Surrogate-model predictions

surrogate r2SCAN+rVV10 gives the LuIr2 (111) (Fd-3m)/WC (10-10) (P-6m2) interface a work of separation of 4.21 J/m². surrogate r2SCAN+rVV10 gives Tl(0001) on Al2O3(100) (β-gallia structure) (remark: this method failed a lab check: a work of adhesion's change between two substrates) a work of separation of 0.45 J/m². surrogate r2SCAN+rVV10 predicts that the SrPd5 (0001) (P6/mmm)/YGa2 (0001) (P6/mmm) interface has a work of separation of 4.04 J/m². surrogate r2SCAN+rVV10 predicts that Pm-3m RuAl(100) on Fd-3m Ti2C(100) has a work of separation of 6.75 J/m². surrogate r2SCAN+rVV10 predicts that the Sc2C (01-11) (P-3m1)/BaSnF6 (11-20) (R-3) interface (remark: this method failed a lab check: work of separation) has a work of separation of 3.48 J/m². surrogate r2SCAN+rVV10 gives the NbAs (101) (I4_1md)/Sc5Ge3 (10-11) (P6_3/mcm) interface a work of separation of 2.22 J/m². surrogate r2SCAN+rVV10 gives Pm-3m TiRe(100) on R-3m CaCN2(11-20) (remark: this method failed a lab check: work of separation) a work of separation of 1.39 J/m². surrogate r2SCAN+rVV10 gives the ZrGe2 (010) (Cmcm)/SrBi2Ta2O9 (100) (Cmc2_1) interface (remark: this method failed a lab check: work of separation) a work of separation of 2.52 J/m². surrogate r2SCAN+rVV10 predicts that the BaSnO3 (100) (Pm-3m)/NdSF (001) (P4/nmm) interface has a work of separation of 1.08 J/m². surrogate r2SCAN+rVV10 gives the SrMg (111) (Pm-3m)/MgO (100) (Fm-3m) interface (remark: this method failed a lab check: work of separation) a work of separation of 0.55 J/m². surrogate r2SCAN+rVV10 gives Fd-3m HfW2(111) on R-3m NaLuS2(10-14) (remark: this method failed a lab check: work of separation) a work of separation of 1.52 J/m². surrogate r2SCAN+rVV10 predicts that Pnma SrNbO3(101) on F-43m LiAlSi(100) (remark: this method failed a lab check: work of separation) has a work of separation of 2.22 J/m². surrogate r2SCAN+rVV10 predicts that the Cr2O3 (01-12) (R-3c)/Rb2S (111) (Fm-3m) interface has a work of separation of 0.48 J/m². surrogate r2SCAN+rVV10 predicts that the TiSi2 (001) (Fddd)/K2Te (111) (Fm-3m) interface (remark: this method failed a lab check: work of separation) has a work of separation of 0.38 J/m². surrogate r2SCAN+rVV10 gives the RuB2 (001) (Pmmn)/MgH2 (110) (P4_2/mnm) interface (remark: this method failed a lab check: work of separation) a work of separation of 2.3 J/m². surrogate r2SCAN+rVV10 gives R-3m KErS2(0001) on P4mm PbTiO3(100) a work of separation of 0.47 J/m².